Estimated by a model fitted to DFT

anti-ThCr2Si2-type Gd₂BiO₂ (101)/tetragonal TiAl₃ (001) interface / ML-r²SCAN+rVV10 / work of separation 1.76 J/m2
Fm-3m Cu(111) on Pbam Y4C5(110) / ML-r²SCAN+rVV10 / work of separation 2.29 J/m2
L12 VRh₃ (100)/rhombohedral Bi₂Te₂Se (0001) interface / ML-r²SCAN+rVV10 (remark: this method failed a lab check: work of separation) / work of separation 1.83 J/m2
orthorhombic ZrGe₂ (001)/orthorhombic OsAs₂ (010) interface / ML-r²SCAN+rVV10 (remark: this method failed a lab check: work of separation) / work of separation 1.93 J/m2
Cmcm YGe3(021) on P4/nmm HfSiS(001) / ML-r²SCAN+rVV10 / work of separation 0.49 J/m2
cubic ThN (110)/hexagonal Yb₃Si₅ (10-11) interface / ML-r²SCAN+rVV10 / work of separation 1.83 J/m2
Pm-3m BaMoO3(100) on Pnma CoB(210) / ML-r²SCAN+rVV10 / work of separation 2.31 J/m2
hexagonal CdSe (11-20)/chalcopyrite CuInTe₂ (110) interface / ML-r²SCAN+rVV10 / work of separation 0.25 J/m2
cubic PdCu₃ (111)/tetragonal ZrH₂ (101) interface / ML-r²SCAN+rVV10 / work of separation 2.66 J/m2
CuPd(110) on Ga2O3(0001) (corundum structure) / ML-r²SCAN+rVV10 (remark: this method failed a lab check: a work of adhesion's change between two substrates) / work of separation 1.52 J/m2
orthorhombic La₃TaO₇ (110)/tetragonal BaS₃ (101) interface / ML-r²SCAN+rVV10 / work of separation 1.03 J/m2
Cmcm ScGe(010) on P42/nmc Nb4O5(100) / ML-r²SCAN+rVV10 / work of separation 2.41 J/m2
FeB-type ZrGe (010)/fcc Rh (100) interface / ML-r²SCAN+rVV10 / work of separation 4.44 J/m2
trigonal BiPO₄ (0001)/cubic C (110) interface / ML-r²SCAN+rVV10 / work of separation 1.25 J/m2
kagome CoSn (10-10)/CsCl-type HoHg (100) interface / ML-r²SCAN+rVV10 / work of separation 3.12 J/m2
Im-3m W(100) on Pnma CaH2(100) / ML-r²SCAN+rVV10 (remark: this method failed a lab check: work of separation) / work of separation 2.41 J/m2
loellingite FeAs₂ (010)/trigonal La₂O₃ (0001) interface / ML-r²SCAN+rVV10 / work of separation 0.64 J/m2
orthorhombic ScSi (010)/tetragonal Ni₂B (110) interface / ML-r²SCAN+rVV10 / work of separation 3.84 J/m2
cubic ScPd₃ (111)/trigonal Co₂AlSi₂ (01-11) interface / ML-r²SCAN+rVV10 / work of separation 3.15 J/m2
TiO2-terminated cubic perovskite-structured SrTiO₃ (001)/W (110) interface / ML-r²SCAN+rVV10 (remark: this method failed a lab check: a work of adhesion's change between two substrates) / work of separation 2.07 J/m2
P21/c Co2Al9(001) on P4/nmm BiOI(001) / ML-r²SCAN+rVV10 (remark: this method failed a lab check: work of separation) / work of separation 0.41 J/m2
pyrochlore Ca₂Ta₂O₇ (110)/rhombohedral RbSmO₂ (10-14) interface / ML-r²SCAN+rVV10 / work of separation 0.91 J/m2
B2 HoRh (110)/cubic FeSi (110) interface / ML-r²SCAN+rVV10 (remark: this method failed a lab check: work of separation) / work of separation 3.28 J/m2
hexagonal Ti₅Si₃ (0001)/bcc Mo (100) interface / ML-r²SCAN+rVV10 / work of separation 4.33 J/m2